Crystal & Space group & Theory & Remark & Maximum zone-center phonon frequency (no LO-TO splitting) [cm-1] \\
\hline
CdNa2SiS4 & I-4 & ML-HSEsol & without LO-TO splitting & 519 \\
InZn3Ca3As9 & P1 & ML-r²SCAN & without LO-TO splitting & 272 \\
SiAs2Se5 & P21/c & ML-HSEsol & without LO-TO splitting & 465 \\
NaBC4O8 & P3m1 & ML-r2SCANh & without LO-TO splitting & 1823 \\
C4H8BTlO4 & C2/c & ML-r2SCAN+rVV10 & without LO-TO splitting & 3196 \\
AuCsCl3 & I4/mmm & ML-r2SCAN+rVV10 & without LO-TO splitting & 333 \\
RaSiFe4O7 & Cc & ML-r2SCAN+U & without LO-TO splitting & 893 \\
Ti4PaScMg2O14 & I222 & ML-r²SCAN & without LO-TO splitting & 788 \\
NbGaMnO4 & P4122 & ML-r2SCAN+U & without LO-TO splitting & 719 \\
GaSbSe4 & I-4 & ML-r2SCAN+rVV10 & without LO-TO splitting & 270 \\
K3TaTe2Se2 & Pnma & ML-r2SCAN+rVV10 & without LO-TO splitting & 284 \\
RuTl2LuTbBr9 & P-4 & ML-r2SCAN+rVV10 & without LO-TO splitting & 234 \\
NbFeSe5 & P21/m & ML-r2SCAN+rVV10 & without LO-TO splitting & 306 \\
Li3BaHoO4 & C2/m & ML-r²SCAN & without LO-TO splitting & 628 \\
Sn4Zn & Ccce & ML-r²SCAN & without LO-TO splitting & 157 \\
Rh2CuSe4 & Fd-3m & ML-r²SCAN & without LO-TO splitting & 266 \\
Ca3Ga2H5Cl3O2 & P4mm & ML-r²SCAN & without LO-TO splitting & 2300 \\
Be2AlSr2 & Immm & ML-r²SCAN & without LO-TO splitting & 491 \\
FeC2O4 & C2/c & ML-r2SCAN+rVV10 & without LO-TO splitting & 1691 \\
ZnLu2Se4 & Fd-3m & ML-r²SCAN & without LO-TO splitting & 226 \\
NiNb2O7 & P21 & ML-r2SCAN+U & without LO-TO splitting & 938 \\
CsRbCdPb & P21/m & ML-r²SCAN & without LO-TO splitting & 158 \\
Au2O3 & Ia-3 & ML-r²SCAN & without LO-TO splitting & 633 \\
ScK2LuS4 & Pmc21 & ML-r2SCANh & without LO-TO splitting & 346 \\